Tm<sub>2</sub>Hf<sub>3</sub>V<sub>3</sub>Ag<sub>3</sub>O<sub>18</sub> (C2/c)
functional: ML-r²SCAN
mean sound speed: 2.70 km/s

Ti<sub>2</sub>Nb<sub>8</sub>Rh (P4/mbm)
functional: ML-r²SCAN
mean sound speed: 2.49 km/s

CuV4S8 (F-43m)
functional: ML-r²SCAN
mean sound speed: 3.46 km/s

orthorhombic TmCsSiS4 (P212121, orthorhombic)
functional: ML-r2SCAN+rVV10
mean sound speed: 2.15 km/s

Sc<sub>5</sub>Ir<sub>4</sub>Cu (P4/mmm)
functional: ML-r²SCAN
mean sound speed: 2.99 km/s

Ta<sub>4</sub>ReSi<sub>2</sub>As (I4/mcm)
functional: ML-r²SCAN
mean sound speed: 3.16 km/s

NbSeBr (R3m)
functional: ML-r2SCAN+rVV10
mean sound speed: 2.32 km/s

Mg<sub>3</sub>Sc<sub>16</sub>InGa<sub>8</sub>Ag<sub>4</sub> (P3m1)
functional: ML-r²SCAN
mean sound speed: 3.23 km/s